Machine-learning estimates, not calculations

When substitutional germanium on the indium site paired with substitutional aluminum on the indium site in InGaZnO4 in P2/m, #10 (an ordered alloy) is calculated with ML-HSE06, the E_bind (positive if bound) for Al_In^{0} + Ge_In^{1+} -> (Al_In–Ge_In)^{1+} is -0.03 eV.
When titanium on a lattice site paired with antimony on a lattice site in C in Fd-3m, #227 is calculated with ML-estimated HSE06, the E_bind (positive if bound) for Sb_C^{1+} + Ti_C^{1-} + e⁻ -> (Sb_C–Ti_C)^{1-} is 1.66 eV.
We ran estimated HSE06 on nickel at an interstitial site paired with substitutional indium on the gallium site in GaAs and found that its E_bind (positive if bound) for In_Ga^{0} + Ni_i^{1+} -> (In_Ga–Ni_i)^{1+} is 0.05 eV.
We ran surrogate HSE06 on B on Hf's site next to La on Hf's site in HfO2 in Pca21 and found that its E_bind (positive if bound) for EF = Ev + Eg/2 is 0.6 eV.
We ran ML-estimated HSE06 on substitutional magnesium on the hafnium site paired with substitutional boron on the zirconium site in HfZrO4 in Pc, #7 (an ordered alloy) and found that its E_bind (positive if bound) for n-type limit, EF = Ec is -0.48 eV.
When substitutional zirconium on the aluminum site paired with substitutional sodium on the aluminum site in sapphire (Al2O3) is calculated with ML-estimated HSE06, the E_bind (positive if bound) for Na_Al^{2-} + Zr_Al^{1+} -> (Na_Al–Zr_Al)^{1-} is 1.25 eV.
When C on Si's site next to interstitial K in diamond cubic Si in Fd-3m is calculated with ML-estimated HSE06, the E_bind (positive if bound) for n-type limit, EF = Ec is -0.13 eV.
When vanadium at an interstitial site paired with substitutional fluorine on the sulfur site in molybdenite (MoS2) in P6_3/mmc, #194 is calculated with ML-HSE06, the E_bind (positive if bound) for F_S^{0} + vanadium_i^{1+} -> (F_S–vanadium_i)^{1+} is 0.93 eV.
When substitutional zinc on the tin site paired with substitutional titanium on the tin site in tetragonal rutile SnO2 is calculated with surrogate HSE06, the E_bind (positive if bound) for Ti_Sn^{1+} + Zn_Sn^{1+} -> (Ti_Sn–Zn_Sn)^{2+} is 0.43 eV.
We ran ML-predicted HSE06 on the gallium self-interstitial paired with fluorine at an interstitial site in GaN and found that its E_bind (positive if bound) for F_i^{1-} + Ga_i^{3+} -> (F_i–Ga_i)^{2+} is 2.25 eV.
We ran ML-estimated HSE06 on substitutional tantalum on the zirconium site paired with substitutional niobium on the zirconium site in monoclinic ZrO2 and found that its E_bind (positive if bound) for Nb_Zr^{1+} + Ta_Zr^{1+} -> (Nb_Zr–Ta_Zr)^{2+} is -0.1 eV.
When substitutional gallium on the cadmium site paired with substitutional fluorine on the tellurium site in CdTe is calculated with ML-HSE06, the E_bind (positive if bound) for F_Te^{1+} + Ga_Cd^{1+} -> (F_Te–Ga_Cd)^{2+} is -0.15 eV.
We ran ML-estimated HSE06 on Al on Zn's site next to interstitial N in wurtzite ZnO in P63mc and found that its E_bind (positive if bound) for p-type limit, EF = Ev is -0.95 eV.
We ran ML-estimated HSE06 on lithium at an interstitial site paired with copper at an interstitial site in 4H-SiC and found that its E_bind (positive if bound) for Cu_i^{1+} + Li_i^{1+} -> (Cu_i–Li_i)^{2+} is 0 eV.
When substitutional sulfur on the oxygen site paired with substitutional indium on the germanium site in α-quartz GeO2 is calculated with ML-estimated HSE06, the E_bind (positive if bound) for Fermi level at the host's own trapped hole's level is 3.39 eV.
We ran estimated HSE06 on vanadium at an interstitial site paired with substitutional zinc on the gallium site in β-Ga2O3 in C2/m, #12 and found that its E_bind (positive if bound) for Zn_Ga^{1-} + vanadium_i^{2+} -> (Zn_Ga–vanadium_i)^{1+} is 1.16 eV.
When potassium at an interstitial site paired with substitutional zinc on the aluminum site in AlN is calculated with ML-HSE06, the E_bind (positive if bound) for neutral defects is 5.56 eV.
When substitutional lithium on the silicon site paired with substitutional iron on the silicon site in alpha-quartz SiO2 is calculated with ML-HSE06, the E_bind (positive if bound) for Fe_Si^{1-} + Li_Si^{2-} -> (Fe_Si–Li_Si)^{3-} is -0.68 eV.
When substitutional yttrium on the magnesium site paired with substitutional arsenic on the oxygen site in MgO is calculated with ML-estimated HSE06, the E_bind (positive if bound) for EF = Ev + Eg/2 is 0.7 eV.
When substitutional magnesium on the yttrium site paired with substitutional magnesium on the yttrium site in cubic Y2O3 is calculated with surrogate HSE06, the E_bind (positive if bound) for Mg_Y^{0} + Mg_Y^{1+} -> (Mg_Y–Mg_Y)^{1+} is 1.13 eV.
We ran ML-estimated HSE06 on manganese at an interstitial site paired with substitutional nitrogen on the germanium site in zincblende SiGe (an ordered alloy) and found that its E_bind (positive if bound) for N_Ge^{1-} + Mn_i^{1+} -> (N_Ge–Mn_i)^{0} is 1.88 eV.